# Neural-network predictions for known or invented materials

The (111) surface of Ba2OsH6 (space group Fm-3m) was studied in ML-r²SCAN, where its γ_surf equals 0.45 J m⁻².
GdFe3(AcO3)4 (space group R32) was studied in ML-r²SCAN+U and HSE06, where its ion-clamped dielectric constant equals 4.72.
Fe(100) [Im-3m]/V2O5(001) [P21/m] was studied in ML-r²SCAN+rVV10 with HSE06 band edges (remark: this method failed a lab check), where its barrier height ΦBn equals 0.34 eV.
Within ML-r²SCAN, crystalline Cd in contact with amorphous ZrO2, with 7 O/nm² at the interface (remark: a learned potential made the glass; this method failed a lab check) is found to have a metal gate effective work function of 4.99 eV.
Within ML-r²SCAN+rVV10 with HSE06 band edges, a Pb(100) contact to monolayer antimonene (remark: this method failed a lab check) is found to have a barrier height ΦBn of 0.68 eV.
Within ML-r²SCAN, BaZr2Al2O (space group P4/mmm) is found to have an E_f of -1.16 eV atom⁻¹.
Within ML-r²SCAN+rVV10, the (111) face of PdBi2 (space group P4/mmm) is found to have a γ_surf of 0.65 J m⁻².
Within ML-HSE06 + SOC, the AlAs1−xPx (x = 0.1875)/AlxGa1−xP (x = 0.25) heterojunction on a (001) GaAs substrate (remark: this method failed a lab check) is found to have a ΔEv (AlAs0.8125P0.1875 relative to Al0.25Ga0.75P) of -0.21 eV.
Within ML-r²SCAN+rVV10 with HSE06 band edges, P4/nmm PrOI(001) on I-42d CuAlS2(101), fit 3 (remark: 4f levels left out) is found to have a ΔEv (PrOI relative to CuAlS2) of -0.80 eV.
Within ML-r²SCAN+rVV10, amorphous (HfO2)0.588(ZnO)0.282(Ga2O3)0.13 (remark: a learned potential made the glass) is found to have a formation energy per atom of -2.93 eV atom⁻¹.
Within ML-r²SCAN, LaSr (space group P63/mmc) is found to have a plasma frequency of 1.99 eV.
Within ML-r²SCAN with hybrid band edges, the amorphous P0.9Ti0.1O1.55/monolayer MoS2 interface (remark: a learned potential made the glass; this method failed a lab check) is found to have a conduction band offset (CBO, P0.9Ti0.1O1.55 minus MoS2) of 2.20 eV.
Within ML-r²SCAN, BaZr2TcNiBiSb2 (space group P3m1) is found to have a predicted energy band gap of 0.00 eV.
Within ML-r²SCAN, AgTaO(PO4) (space group C2/c) is found to have a hole mass of 7.5 mₑ.
AcAlO3 (space group P-43m) was studied in ML-r²SCAN, where its ion-clamped dielectric constant equals 4.15.
Ga2MoO6 (space group Ccce) was studied in ML-r²SCAN, where its modulus of elasticity in shear equals 96 GPa.
Within ML-r²SCAN, ThGeSe3 (space group P21/m) is found to have a hole mass of 0.84 mₑ.
AcThPaO6 (space group Imm2) was studied in ML-r²SCAN, where its high-frequency dielectric constant ε∞ (r2SCAN) equals 4.73.
Within ML-r²SCAN, PbTi7O16 (space group P-1) is found to have a static dielectric constant ε0 of 54.4.
The (001) surface of NbVAl (space group Fddd) was studied in ML-RPBE, where its E_ads of CH3 (RPBE) equals 0.19 eV.
amorphous Si53La47 oxynitride with 36% N was studied in ML-r²SCAN (remark: a learned potential made the glass), where its formation energy per atom equals -2.62 eV atom⁻¹.
Ba2Ac9La3Mg12 (space group Immm) was studied in ML-r²SCAN, where its plasma frequency equals 2.05 eV.
SrLi4GeB3S8 (space group C2/c) (at 300 K) was studied in ML-r²SCAN, where its lattice thermal conductivity κ_pure of isotopically pure material equals 0.83 W/m·K.
Within ML-r²SCAN+D3, amorphous Ga5As41Te9Se45 (remark: a learned potential made the glass) is found to have a predicted E_gap (excl. tail states) of 1.48 eV.